Formula	Space group	Case	Theory	Remark	Formation energy for E_F in the middle of the band gap [eV]
triclinic Ta3Bi7O18	P1	silicon substituting for bismuth (Si_Bi), at the defect's most favorable μ limit	ML-r²SCAN with HSE06 band edges	further charges may be stable	1.86
tetragonal Ga3Fr2Sb3	I-4	sulfur substituting for francium (S_Fr), at the defect's most favorable μ limit	ML-r²SCAN with HSE06 band edges	further charges may be stable	1.60
orthorhombic HfRaS3	Pnma	potassium substituting for radium (K_Ra), at the defect's most favorable μ limit	ML-r²SCAN with HSE06 band edges	further charges may be stable	0.25
cubic Zn3Ca3Te2O12	Ia-3d	calcium on the zinc site (Ca_Zn), at the defect's most favorable μ limit	ML-r²SCAN with HSE06 band edges	further charges may be stable	1.43
tetragonal Mg2TeSe	I-42d	aluminum substituting for magnesium (Al_Mg), at the defect's most favorable μ limit	ML-r²SCAN+rVV10 with HSE06 band edges	further charges may be stable	-0.02
Ra2CaMoO6	P21/c	Ra on Ca's site, in the growth that favours it most	ML-r²SCAN with HSE06 band edges	further charges may be stable	1.67
monoclinic ZnP2S6	C2/c	arsenic substituting for sulfur (As_S), at the defect's most favorable μ limit	ML-r²SCAN with HSE06 band edges	further charges may be stable	1.63
orthorhombic Mg4Te3S	Pmn21	chromium substituting for magnesium (Cr_Mg), at the defect's most favorable μ limit	ML-r²SCAN+rVV10 with HSE06 band edges	further charges may be stable	1.01
monoclinic CdZnO2	Cm	lithium substituting for cadmium (Li_Cd), at the defect's most favorable μ limit	ML-r²SCAN with HSE06 band edges	further charges may be stable	1.08
triclinic Al2Ag2Te3Se	P-1	tellurium on the selenium site (Te_Se), at the defect's most favorable μ limit	ML-r²SCAN+rVV10 with HSE06 band edges	further charges may be stable	-0.06
cubic RhNbSe	P213	vacant rhodium site (Va_Rh), at the defect's most favorable μ limit	ML-r²SCAN with HSE06 band edges	further charges may be stable	1.43
monoclinic Ba4SbAsO	C2/m	barium on the arsenic site (Ba_As), at the defect's most favorable μ limit	ML-r²SCAN+rVV10 with HSE06 band edges	further charges may be stable	1.83